Surrogate-model predictions for materials that may not exist (not simulated directly).

ML-r²SCAN+U run on Li2AgCu3O6 in C2/m finished: shear modulus = 38 GPa